Estimates, from a fitted model

For each compound: ML-estimated band gap [electron volts]; ML-estimated formation enthalpy [eV/atom]; ML-estimated average volume per atom [Å³ per atom]; ML-estimated highest phonon frequency [cm⁻¹]
Zn0.53Co0.47Te 1.11 -0.33 25 222
Ca3PBr0.25I2.75 2.85 -1.8 34 270
InBa3Te4Cl [I4/mcm, tetragonal] 2.05 -1.7 36 215
Co2BiO4H [P2_1, monoclinic] 2.13 -1.2 11.8 1732
Be0.85Zn0.15SnSb2 0.45 -0.03 28 499
SiSe2O6 5.75 -1.6 12.9 953
MgPrRbSe3 2.75 -1.8 30 250
AsOsO 1.51 -0.70 13.3 594
Ca0.85Sr0.15Ta2O6 [P42/mnm] 4.16 -3.2 12.5 909
HoB66 0.92 -0.13 7.7 1214
GaSnCdN3 1.58 -0.18 13.9 710
MnBa2SeO6 2.27 -2.3 14.2 769
K2Ba3CrP2O12 2.67 -2.8 16.4 1169
BaNi0.02Zn0.98SO [P63mc] 3.24 -2.1 20 628
ZnHgO4C4N4 4.09 -0.44 14.8 2217
V11Cu2S30 0.67 -0.79 18.1 496
CsSb0.7In0.3Te2 0.79 -0.67 40 190
Tl2CdGeS0.29O3.71 2.74 -1.3 18.5 753
MnBaSeF 2.12 -2.4 22 275
SbP 0.82 -0.04 24 307
BiRbSeO 1.29 -1.1 26 509
Sm0.8La2.2Re2O10 [C2/m, monoclinic] 0.88 -2.9 13.4 813
NiPd2Cl6 1.90 -0.80 22 385
Na2Si1.94Hf0.06Hg3S8 2.86 -0.74 23 566